NpMnInBr7 (Cc) by ML-HSE06 → predicted band gap Eg 2.53 eV
(20-21)-oriented Zr3O2 surface (P3121) by ML-RPBE → RPBE ΔE_ads(*H) -1.01 eV
NaCaBiWO6 (Pna21) by ML-r2SCAN → incompressibility 44.8 GPa
dialuminum triselenide (Cc), Sb_{Se} defect by ML-r²SCAN with HSE06 band edges (remark: further charges may be stable) → ε(0/-1) − Ev 1.26 eV